Crystal, Symmetry, System, Functional, E_m [eV]
C7H7N5, "P2_1/c, No. 14", "C_i diffusion, ion charge: 2, path: the easiest", ML-HSE06 on a learned potential's paths, 0.77
AlTi2Ge2, "P4/mbm, No. 127", "titanium vacancy migration, path: the easiest", ML-r²SCAN on a learned potential's paths, 2.14
Al3LiSiAs2, "P3m1, No. 156", "As_i diffusion, path: the easiest", ML-HSE06 on a learned potential's paths, 0.83
F2IrPtZn6, "Fm-3m, No. 225", "fluorine vacancy migration, path: the easiest", ML-r²SCAN on a learned potential's paths, 1.52
RhTa8Po8, Pnma, "Po migration by the interstitial mechanism, path: the easiest", ML-r²SCAN on a learned potential's paths, 0.50
MgGeO3, P21/m, "O migration by the interstitial mechanism, charge: 1, path: the easiest", ML-r²SCAN on a learned potential's paths, 0.88
TiCa2O4, "C2, No. 5", "oxygen vacancy migration, ion charge: -2, path: the easiest", ML-HSE06 on a learned potential's paths, 0.58
Hf3N4, "Pnma, No. 62", "nitrogen vacancy migration, ion charge: -3, path: the easiest", ML-r²SCAN on a learned potential's paths, 1.72
ordered YAl0.5In0.5Fe11, "P6_3mc, No. 186", "aluminum vacancy migration, path: the easiest", ML-r²SCAN on a learned potential's paths, 1.68
CuCoCs3O3, "P3m1, No. 156", "O_i diffusion, path: the easiest", ML-r²SCAN+U on a learned potential's paths, 0.81
CeSrKSbO6, "F-43m, No. 216", "oxygen vacancy migration, ion charge: -2, path: the easiest", ML-r²SCAN+rVV10 on a learned potential's paths, 0.64
PtBO2, "R-3m, No. 166", "platinum vacancy migration, ion charge: 1, path: the easiest", ML-r²SCAN on a learned potential's paths, 2.07
TmNbO4, C2/c, "Nb migration by the vacancy mechanism, charge: 2, path: the easiest", ML-r²SCAN on a learned potential's paths, 2.52
ScLaSr2O5, "P2_1, No. 4", "oxygen vacancy migration, ion charge: -2, path: the easiest", ML-HSE06 on a learned potential's paths, 0.45
Fe2O3, "R-3c, No. 167", "O_i diffusion, path: the easiest", ML-HSE06 on a learned potential's paths, 1.21
YInN2, Pmc21, "Y migration by the vacancy mechanism, charge: 3, path: the easiest", ML-r²SCAN on a learned potential's paths, 2.03